Learned estimates of DFT results for materials that may not exist

We ran ML-r²SCAN on Mn3Ga3Fe4Ni5Ge9 (R-3m) and found that its transport spin polarization is 32 %.
We ran ML-r2SCAN+rVV10 on monoclinic FeGeTe₄ (#12) and found that its transport spin polarization is 24 %.
When Ti4MnAlC2 (P-6m2) is calculated with ML-r²SCAN, the transport spin polarization is 6 %.
When NbMnTiAl (F-43m) is calculated with ML-r²SCAN, the transport spin polarization is -31 %.
When tetragonal Ga₅Mn₂Nb (#139) is calculated with ML-r²SCAN, the transport spin polarization is -7 %.
When orthorhombic Hf₅IrZn (#28) is calculated with ML-r²SCAN, the transport spin polarization is 4 %.
When Y5LaCu4 (P63/mcm) is calculated with ML-r²SCAN, the transport spin polarization is -6 %.
When cubic GaRhRuV (#216) is calculated with ML-r²SCAN, the transport spin polarization is 91 %.
When hexagonal Zn₂CoY₆ (#189) is calculated with ML-r²SCAN, the transport spin polarization is 7 %.
We ran ML-r²SCAN on rhombohedral RuW₃Hf₂ (#166) and found that its transport spin polarization is -4 %.
We ran ML-r²SCAN on monoclinic Ni₆Zn₁₂TiK₂₁ (#7) and found that its transport spin polarization is 2 %.
When Cr5MnRu6 (Cmmm) is calculated with ML-r²SCAN, the transport spin polarization is 11 %.
We ran ML-r2SCAN+U on orthorhombic Mo₄KO₁₀ (#63) and found that its transport spin polarization is 62 %.
We ran ML-r²SCAN on ScZnCoRh (F-43m) and found that its transport spin polarization is 18 %.
When In6Pd24RuRh (Imm2) is calculated with ML-r²SCAN, the transport spin polarization is 19 %.
We ran ML-r2SCAN+rVV10 on Ni2HfSe6 (C2/m) and found that its transport spin polarization is 25 %.
We ran ML-r2SCAN+rVV10 on BaNiUSe3 (Cmcm) and found that its transport spin polarization is 100 %.
We ran ML-r2SCAN+U on orthorhombic RuTlAgO₄ (#74) and found that its transport spin polarization is -46 %.
We ran ML-r²SCAN on tetragonal GaCr₁₂Si₆P (#123) and found that its transport spin polarization is -9 %.
We ran ML-r2SCAN+U on orthorhombic Au₄AlNi₂ (#74) and found that its transport spin polarization is 26 %.
When RbPu2VNiS5 (Pmm2) is calculated with ML-r²SCAN, the transport spin polarization is 100 %.
We ran ML-r²SCAN on Eu3Al8TeIr4 (Pbca) and found that its transport spin polarization is -18 %.
We ran ML-r²SCAN on monoclinic CuPdNi₃ (#12) and found that its transport spin polarization is 59 %.
We ran ML-r²SCAN on monoclinic ZnCo₄Pt (#12) and found that its transport spin polarization is 65 %.
When monoclinic MoZrO₄ (#14) is calculated with ML-r²SCAN, the transport spin polarization is 100 %.
When HfMnFe17 (R3m) is calculated with ML-r²SCAN, the transport spin polarization is 60 %.
We ran ML-r²SCAN on tetragonal Al₅Ga₃Fe₂ (#129) and found that its transport spin polarization is 25 %.
When orthorhombic Al₆BeFe₅ (#65) is calculated with ML-r²SCAN, the transport spin polarization is 11 %.
We ran ML-r²SCAN on rhombohedral AuPt₃Ir₁₂Ni₂Co₃ (#160) and found that its transport spin polarization is 1 %.
We ran ML-r²SCAN on tetragonal Ni₃SrEu₂As₄ (#115) and found that its transport spin polarization is -10 %.
When tetragonal CrSr₃As₅ (#140) is calculated with ML-r²SCAN, the transport spin polarization is -11 %.
When hexagonal Y₃Cr₇Pr₂ (#191) is calculated with ML-r²SCAN (remark: 4f moments left out), the transport spin polarization is 8 %.